## (01-18) rhombohedral Al3NO3 surface in R-3m
ML-r2SCAN+rVV10 results
E_vac − E_VBM: 5.59 eV

## trigonal Rh3Ta2Te in P-3m1
ML-r²SCAN results
intraband plasma frequency: 3.03 eV